{"compound": "CsKSn2S3", "space_group": "C2", "method": "ML-DD-r²SCANH with spin-orbit coupling", "estimated energy gap [eV]": 2.59}
{"compound": "layered perovskite K2MgF4", "method": "ML-HSE06", "estimated energy gap [eV]": 8.96}
{"compound": "Dy4AlGa3I18Cl6", "space_group": "P-1", "method": "ML-HSE06", "remark": "4f levels left out", "estimated energy gap [eV]": 3.34}
{"compound": "triclinic C13H12F3IN2", "space_group": "P-1, triclinic", "method": "an ML model of an optimally tuned hybrid", "estimated energy gap [eV]": 5.73}